Learned estimates of DFT results (not first-principles results)

We ran ML-r2SCAN on HfSc2Zn8CrP4 [P-4] and found that its imaginary part of the dielectric constant due to interband transitions at 1.25 eV is 20.9. We ran ML-r2SCAN+rVV10 shifted to the HSE06 gap on LiSrPS4 [P21/m] and found that its estimated absorption onset energy minus bandgap is 0.694 eV. When Zn4SiAg8Ge3S16 [P1] is calculated with ML-r2SCAN, the total magnetic moment per atom is 0.000 μ_B/atom. When Ca5TeSe4 [I4/m] is calculated with ML-r2SCAN+rVV10 and r2SCAN, the E_b (hole polaron) is 52 meV.